Compound	Theory	Unrelaxed interfacial cleavage energy [J/m²]
ruthenium(10-10)/monolayer lead iodide	ML-r2SCAN+rVV10	1.03
tantalum nitride (110)/monolayer α-In2Se3 (tetrahedral indium down)	ML-r2SCAN+rVV10	4.72
titanium(11-20)/monolayer hafnium disulfide	ML-r2SCAN+rVV10	3.75
Cu3Au(111)/monolayer molybdenum disulfide	ML-r2SCAN+rVV10	0.84
nickel disilicide (111)/monolayer tin diselenide	ML-r2SCAN+rVV10	0.91
Td-WTe2/monolayer bismuth telluride	ML-r2SCAN+rVV10	0.25
cadmium(0001)/monolayer tin selenide	ML-r2SCAN+rVV10	0.56
titanium nitride (110)/monolayer tin disulfide	ML-r2SCAN+rVV10	4.40
monolayer MoSe2 on Ni(111)	ML-r2SCAN+rVV10	1.24
monolayer HfSe2 on TiSe2	ML-r2SCAN+rVV10	0.25
Ta2Se/monolayer gallium selenide	ML-r2SCAN+rVV10	0.28
copper(110)/monolayer hafnium disulfide	ML-r2SCAN+rVV10	1.13
monolayer WS2 on Ni(110)	ML-r2SCAN+rVV10	1.48
copper(110)/monolayer arsenene	ML-r2SCAN+rVV10	1.26
cobalt(10-10)/monolayer palladium disulfide	ML-r2SCAN+rVV10	2.86
iron(110)/monolayer tin selenide	ML-r2SCAN+rVV10	3.10
niobium(110)/monolayer titanium trisulfide	ML-r2SCAN+rVV10	6.30
molybdenum disilicide (110)/monolayer bismuth selenide	ML-r2SCAN+rVV10	1.21
titanium carbide (100)/monolayer germanium selenide	ML-r2SCAN+rVV10	0.90
titanium diselenide/monolayer arsenene	ML-r2SCAN+rVV10	0.27
monolayer Bi2Te3 on Y(0001)	ML-r2SCAN+rVV10	3.52
monolayer MoS2 on IrTe2	ML-r2SCAN+rVV10	0.30
ruthenium(11-20)/monolayer WSSe (S side down)	ML-r2SCAN+rVV10	1.80
niobium(100)/monolayer antimony telluride	ML-r2SCAN+rVV10	4.68
arsenic(0001)/monolayer titanium trisulfide	ML-r2SCAN+rVV10	0.32
monolayer BiOI on PdBi2	ML-r2SCAN+rVV10	0.29
monolayer Bi2Te3 on Sn(101)	ML-r2SCAN+rVV10	0.41
osmium(10-10)/monolayer bismuth selenide	ML-r2SCAN+rVV10	4.18
zirconium silicon selenide/monolayer zirconium nitride chloride	ML-r2SCAN+rVV10	0.23
monolayer GaSe on Os(0001)	ML-r2SCAN+rVV10	0.99
lead(110)/monolayer bismuth oxychloride	ML-r2SCAN+rVV10	0.28
monolayer Sb2Te3 on IrTe2	ML-r2SCAN+rVV10	0.34